# Predictions of a model fitted to DFT (not first-principles results)

BaMg2Ag3 (space group P6_3/mmc, No. 194) / ML-r2SCAN / ε″ (interband, 0.75 eV): 52